{"compound": "SrPd6Ge4", "space_group": "P-6m2, #187", "method": "ML-r2SCAN", "B0 [GPa]": 136}